Within ML-r²SCAN, the (001) surface plane of NbBe2O4 (I4/mmm, #139) is found to have a work function of 3.97 eV. The (011) surface plane of Zr5Si4 (Pnma, #62) was studied in ML-r²SCAN, where its work function equals 3.77 eV.